# A fitted model's guesses for materials that may not exist

Ba2GdSnSe5 in Cmc21; ML-r2SCAN+rVV10; ΔE<sub>f</sub> with SOC -1.8 eV atom⁻¹
C<sub>19</sub>H<sub>13</sub>ClO in P-1, triclinic; ML-r2SCAN+rVV10 shifted to the HSE06 gap; theoretical maximum power conversion efficiency of a 0.5 μm thick solar cell from direct absorption 3 %
Hg<sub>4</sub>LuCr<sub>3</sub>O<sub>12</sub> in R-3m, rhombohedral, T = 300 K; ML-r2SCAN+U; median free path of the heat carriers 11 nm
Ba<sub>2</sub>Si<sub>2</sub>H<sub>2</sub>PdRh<sub>2</sub> in P4/nmm, tetragonal; ML-r2SCAN meta-GGA; Re ε<sub>r</sub> at 633 nm wavelength 2
Ge2Ni2Cu in C2/c; ML-r2SCAN meta-GGA; imaginary part of the dielectric function at 633 nm 21
RbNa<sub>2</sub>Pb<sub>2</sub>Br<sub>7</sub> in I4/mmm, tetragonal; ML-r2SCAN shifted to the HSE06 gap + SOC; optical absorption coefficient for vertical transitions at a wavelength of 589 nm 3 per μm
Bi2HfS5 in Pnma; ML-r2SCAN meta-GGA; E(VB) − E(VB−1) 0.02 eV
Mg<sub>4</sub>Ag<sub>2</sub>Sn<sub>3</sub> in P2, monoclinic; ML-r2SCAN meta-GGA; elastic modulus c<sub>66</sub> 18 GPa
Na<sub>2</sub>SnAgH<sub>6</sub> in P-3m1, trigonal; ML-r2SCAN shifted to the HSE06 gap; estimated absorption edge offset above E<sub>g</sub> 0.84 eV
Y<sub>2</sub>ZnCu<sub>2</sub>S<sub>3</sub>O<sub>14</sub> in P2<sub>1</sub>/c, monoclinic; ML-HSE06 hybrid DFT; Δn 0.04
Ti<sub>2</sub>RhGa<sub>6</sub> in C2/m, monoclinic; ML-r2SCAN meta-GGA; T<sub>lum</sub> (film thickness 10 nm) 19 %
hexagonal C (0001) on a SnNb<sub>2</sub>O<sub>6</sub> (100) substrate; ML-r2SCAN+rVV10; smallest cross-interface atomic separation 3.3 Å
Sr<sub>2</sub>Nb<sub>2</sub>Ga<sub>4</sub>Sn<sub>2</sub>Ge<sub>3</sub> in Cmce, orthorhombic; ML-r2SCAN meta-GGA; unscreened plasma energy (minimum over polarisation directions) 1.9 eV
KNiRhO<sub>6</sub> in P312, trigonal; ML-r2SCAN+U; ΔE<sub>f</sub> with SOC -0.9 eV atom⁻¹
Nb2GeS10 in P21212; ML-r2SCAN+rVV10 and r2SCAN; largest energy harvesting figure of merit e<sub>31</sub>,f²/ε 0.0 GPa
La<sub>2</sub>Cu<sub>2</sub>Al<sub>15</sub> in I4, tetragonal; ML-r2SCAN meta-GGA; reflectivity (550 nm) 73 %